Approximate values: calculated results with some random noise added.

Approximate HSE06 + SOC | the junction between Cd0.3125Zn0.6875Se and ZnSe0.875S0.125 grown on GaAs(001) | conduction-band edge of ZnS0.125Se0.875 above that of Zn0.6875Cd0.3125Se | about 0.21 eV
Next is Si migration by the interstitial mechanism in MoS2 (P63/mmc, bulk 2H, charge +2), where approximate r2SCAN puts the migration barrier ΔE_m in all three dimensions (upper limit) at 3.75 eV.
Density functional theory with approximate r2SCAN with HSE06 band edges puts the Φ_Bp for YIr/H-terminated diamond(001) (remark: this method failed its lab check) at 2.11 eV.
For interstitial carbon (C_i) diffusion in hcp Co, we find the approximate r2SCAN migration barrier ΔE_m in all three dimensions (upper limit) to be 2.2 eV.
The predicted ΔE for solute transfer (bulk GaAs → bulk In0.5Ga0.5P) for Cd in place of Ga or In at the interface of In0.5Ga0.5P on GaAs(001) (1.56×10¹⁴ per cm²), using approximate r2SCAN, is 0.11 eV.
The approximate r2SCAN prediction for the pairing energy (N_O× + N_O× -> (N_O–N_O)×, isolated defects minus complex) of a N_O-N_O pair in ZrSiO4 (I41/amd, No. 141) is about 1.10 eV.
Next is a-Ti0.33(Si,Ge)0.67/Si0.5Ge0.5 (contact sample 2, dopant: P on Ge, plane 4, site 4, NN: 1 Ge, 3 Si), where approximate r2SCAN (VASP, relaxed) puts the impurity segregation energy from the bulk at about -0.5 eV.
The approximate HSE06 + SOC result for the valence-band edge of In0.5Al0.375Ga0.125As above that of AlAs0.125Sb0.875 of the junction between In0.5Al0.375Ga0.125As and AlSb0.875As0.125 grown on InAs0.625P0.375(001) is about -0.2 eV.
For a C_N-Va_N pair in h-BN (P63/mmc, No. 194) (remark: C_N–v_N(0) has rearranged away from the named sites), the pairing energy (neutral pair from neutral constituents, isolated defects minus complex) expected from approximate HSE06 is about 3.7 eV.
If approximate HSE06 is used for O on N's site next to interstitial H in beta-Si3N4 (P63/m) (remark: the host may rearrange around O_N–H_i(0); the host may rearrange around O_N(0)), the resulting pairing energy (neutral pair from neutral constituents, isolated defects minus complex) is 4.4 eV.
We report the approximate HSE06 3D migration energy barrier E_m for interstitial palladium (Pd_i) diffusion in wurtzite ZnO (q = 0) as about 0.52 eV.
